Machine-learning estimates, not calculations

Ca4P2O(001) on orthorhombic perovskite BaTiO3(100)
functional: ML-r2SCAN+rVV10
interfacial work of separation: 1.61 J m⁻²

Pd3S(110) on ZnWO4(010)
functional: ML-r2SCAN+rVV10
remark: this method failed a lab check: work of separation
interfacial work of separation: 0.8 J m⁻²

Zr3Te(100) on ScF3(100)
functional: ML-r2SCAN+rVV10
remark: this method failed a lab check: work of separation
interfacial work of separation: 1.02 J m⁻²

film of La(111) on BeO(11−20)
functional: ML-r2SCAN+rVV10
remark: this method failed a lab check: a work of adhesion's change between two substrates
interfacial work of separation: 1.02 J m⁻²

Ca3Ti2O7(100) on CuScO2(11-20)
functional: ML-r2SCAN+rVV10
interfacial work of separation: 1.59 J m⁻²

FeCo(110) on SrTl(110)
functional: ML-r2SCAN+rVV10
interfacial work of separation: 2.36 J m⁻²

Cmcm Pd3S(001) on Fm-3m ScSe(100)
functional: ML-r2SCAN+rVV10
interfacial work of separation: 2.2 J m⁻²

Cs2ZrCl6(100) on GeAsSe(001)
functional: ML-r2SCAN+rVV10
interfacial work of separation: 0.16 J m⁻²

NiB(110) on ilmenite-type CaSnO3(10-14)
functional: ML-r2SCAN+rVV10
remark: this method failed a lab check: work of separation
interfacial work of separation: 1.38 J m⁻²

MoP(0001) on Cr3C2(101)
functional: ML-r2SCAN+rVV10
interfacial work of separation: 5.06 J m⁻²

LaRh2(111) on CrB4(001)
functional: ML-r2SCAN+rVV10
interfacial work of separation: 3.2 J m⁻²

Rh(100) on Y2C3(100)
functional: ML-r2SCAN+rVV10
interfacial work of separation: 3.62 J m⁻²

Hf5Al3N(10-11) on Mo(111)
functional: ML-r2SCAN+rVV10
interfacial work of separation: 4.06 J m⁻²

Cr(100) on YMg(100)
functional: ML-r2SCAN+rVV10
interfacial work of separation: 2.22 J m⁻²

Pd(100) on InGaO3(0001)
functional: ML-r2SCAN+rVV10
remark: this method failed a lab check: work of separation
interfacial work of separation: 1.31 J m⁻²

YAlO3(001) on ZnTe(110)
functional: ML-r2SCAN+rVV10
interfacial work of separation: 0.76 J m⁻²

FePt(101) on BaPd(010)
functional: ML-r2SCAN+rVV10
interfacial work of separation: 1.64 J m⁻²

Pt2Si(112) on Zr2InN(0001)
functional: ML-r2SCAN+rVV10
interfacial work of separation: 4.5 J m⁻²

film of Sr(001) on PbWO4(001)
functional: ML-r2SCAN+rVV10
remark: this method failed a lab check: a work of adhesion's change between two substrates
interfacial work of separation: 1.09 J m⁻²

Pm-3n Nb3Te(100) on P-4m2 AlInP2(001) [zincblende (100)]
functional: ML-r2SCAN+rVV10
remark: this method failed a lab check: work of separation
interfacial work of separation: 2.62 J m⁻²

TaNi3(001) on NbTe2(20-1)
functional: ML-r2SCAN+rVV10
interfacial work of separation: 1.82 J m⁻²

C2/c BiO2(11-1) on P2/c MgWO4(010)
functional: ML-r2SCAN+rVV10
interfacial work of separation: 0.54 J m⁻²

SrHg(110) on CaF2(110)
functional: ML-r2SCAN+rVV10
remark: this method failed a lab check: work of separation
interfacial work of separation: 1.15 J m⁻²

BaPd(010) on RuO2(110)
functional: ML-r2SCAN+rVV10
interfacial work of separation: 2.26 J m⁻²

Ti(10-11) on Ta2C(0001)
functional: ML-r2SCAN+rVV10
interfacial work of separation: 5.13 J m⁻²

VN(100) on Zn(0001)
functional: ML-r2SCAN+rVV10
interfacial work of separation: 1.11 J m⁻²

YZn(111) on CaCd2As2(10-11)
functional: ML-r2SCAN+rVV10
remark: this method failed a lab check: work of separation
interfacial work of separation: 1.72 J m⁻²

Th(111) on Ga2AsP(100) [zincblende (110)]
functional: ML-r2SCAN+rVV10
remark: this method failed a lab check: work of separation
interfacial work of separation: 2.32 J m⁻²

KH(100) on BaAu2P4(001)
functional: ML-r2SCAN+rVV10
interfacial work of separation: 0.69 J m⁻²

P4/mmm PdHg(101) on Pmn21 Cu3AsS4(010)
functional: ML-r2SCAN+rVV10
remark: this method failed a lab check: work of separation
interfacial work of separation: 0.96 J m⁻²

film of Ta(110) on SnO2(110)
functional: ML-r2SCAN+rVV10
remark: this method failed a lab check: a work of adhesion's change between two substrates
interfacial work of separation: 3.25 J m⁻²

R-3c Ni3C(01-12) on Fm-3m PtIn2(111)
functional: ML-r2SCAN+rVV10
interfacial work of separation: 2.79 J m⁻²